Cd$_{28}$O$_{5}$S$_{23}$ (#115)
functional: ML-r2SCAN+rVV10
hole effective mass m$_{h}$*: 1.50 m0